Surrogate-model predictions

[estimated DFT-HSE06] bixbyite In2O3, (Ti(In) + Ti(In)) complex: binding energy E_b ((Ti(In)–Ti(In))²⁺ from Ti(In)⁺ + Ti(In)⁺, energy cost of separating the pair) = -0.25 eV
[surrogate DFT-HSE06] Si, diffusion of Si-site Hf via Si vacancies, q = -1: migration barrier = 2.38 eV
[surrogate DFT-HSE06] 4H-SiC, (S(C) + K(i)) complex: binding energy E_b ((S(C)–K(i))²⁺ from S(C)⁺ + K(i)⁺, energy cost of separating the pair) = -0.3 eV
[ML-predicted DFT-HSE06] β-Si3N4 [P63/m, #176], (Zr(Si) + C(i)) complex (remark: shallow levels aren't counted): ε(0/−) − E_v = 3.25 eV
[estimated DFT-HSE06] Al1 As1, (Ta(Al) + V(Al)) complex (remark: shallow levels aren't counted): E_c − ε(−/2−) = 0.35 eV
[ML-DFT-HSE06] zinc-blende GaSb [F-43m], Cl on Sb's site next to interstitial Co (remark: shallow levels aren't counted): ε(2+/+) − E_v = 0.05 eV
[estimated DFT-HSE06] zinc-blende ZnS, (Sb(Zn) + Si(Zn)) complex (remark: shallow levels aren't counted): ε(2+/+) − E_v = 1.72 eV
[ML-predicted DFT-HSE06] Ga1 In1 O4 Zn1 [P2/m, #10], (Al(In) + Ti(Ga)) complex, chemically ordered alloy: binding energy E_b (neutral defects, energy cost of separating the pair) = 0.06 eV
[ML-estimated DFT-HSE06] α-quartz SiO2, (C(Si) + Nb(Si)) complex: binding energy E_b ((C(Si)–Nb(Si))²⁻ from C(Si)⁰ + Nb(Si)⁻ + e⁻, energy cost of separating the pair) = 1.61 eV
[ML-DFT-r2SCAN] TiN [Fm-3m], K migration by the vacancy mechanism, rock-salt, on N's site, paired with a vacancy of N: migration barrier = 3.72 eV
[ML-DFT-HSE06] O3 Sc2 [Ia-3, #206], migration of the Sn interstitial, bixbyite, q = 0: migration barrier = 1.26 eV
[ML-estimated DFT-HSE06] C-type Y2O3, (Nb(Y) + Zr(Y)) complex (remark: shallow levels aren't counted): ε(3+/2+) − E_v = 3.31 eV
[ML-predicted DFT-r2SCAN] C [Fd-3m], Pd migration by the vacancy mechanism, diamond-cubic, on C's site, paired with a vacancy of C, charge -2: migration barrier = 8.13 eV
[ML-DFT-HSE06] As2 Ga1 In1 [P-4m2, #115], migration of the Sn interstitial, ordered zinc-blende, q = 0: migration barrier = 0.65 eV
[ML-estimated DFT-r2SCAN] Se1 Zn1, migration of the Ga interstitial, q = +3: migration barrier = 1.2 eV
[estimated DFT-HSE06] La2O3 [P-3m1], Sn migration by the interstitial mechanism, hexagonal, charge +2: migration barrier = 1.1 eV
[ML-estimated DFT-HSE06] Ga1 N1, (W(Ga) + V(Ga)) complex: binding energy E_b ((W(Ga)–V(Ga))⁺ from W(Ga)²⁺ + V(Ga)⁻, energy cost of separating the pair) = 2.87 eV
[ML-DFT-HSE06] 2H-WS2, (F(S) + O(S)) complex (remark: shallow levels aren't counted): ε(0/−) − E_v = 1.41 eV
[ML-predicted DFT-HSE06] alpha-Al2O3, (P(Al) + N(i)) complex: binding energy E_b ((P(Al)–N(i))⁴⁺ from P(Al)²⁺ + N(i)²⁺, energy cost of separating the pair) = -1.2 eV
[ML-DFT-HSE06] rutile GeO2 [P42/mnm], F on O's site next to interstitial N (remark: shallow levels aren't counted): ε(+/0) − E_v = 1.83 eV
[ML-estimated DFT-HSE06] zinc-blende InP [F-43m], La on In's site next to interstitial Li: binding energy E_b (Fermi energy at the conduction band edge, energy cost of separating the pair) = 0.08 eV
[surrogate DFT-HSE06] Te1 Zn1, (Ge(Zn) + Si(Te)) complex: binding energy E_b (neutral defects, energy cost of separating the pair) = 2.27 eV
[surrogate DFT-r2SCAN] Mg1 O1, diffusion of Mg-site Sr via Mg vacancies, q = -2: migration barrier = 2.54 eV
[ML-DFT-HSE06] O1 Zn1, (Ge(Zn) + Sr(Zn)) complex (remark: shallow levels aren't counted): ε(2+/+) − E_v = 2.36 eV